Estimates, from a fitted model

# ML-estimated polycrystalline bulk modulus [GPa]; ML-estimated coefficient of thermal conductivity [W/(m K)]; ML-estimated melting point [kelvins]; ML-estimated volume per atom [Å³]
KNaTiO3 65 2.2 1229 14.38
Ta3SbC2 228 21 2719 14.15
YCoSb 98 2.4 1668 20.2
CoMn2O6W 144 2.6 1633 11.21
PrGdO3 139 2.1 2418 15.10
Sc2PbSe4 62 1.2 1522 24.5
BH4B3 (Pmna) 9.6 9 310 10.06
Ni2.7Ca0.3S4O10Br2 32.3 3.0 912 15.48
Mn2.38Fe0.62Si0.5P0.5 123 5.1 1425 12.05
Ba4Sr6SiAs8 37.8 0.8 1658 31.5
Al2CeNi 87 17 1434 18.83
Sb4Fe2O13 191 17 1627 11.22
LaCo4In12 80 8 1089 20.9
SiW3 303 35 2767 14.74
Zr0.03Hf0.97C0.97 243 35 4063 12.79
CePtFe (P63/mmc) 110 4.8 1531 19.00
La3Cu2N7 114 4.9 1433 14.24
Zn0.85Cd0.15Te 48.4 3.6 1396 28.9
BaO3Pt 90 4.0 1713 14.78
SbS2 29.3 2.0 813 23.6
OsPt2 324 64 2243 14.61
Fe2Cu2O5 151 6.2 1416 10.66
LuCo4P12 157 8 1599 13.98
TbPtPb 111 11 1710 22.4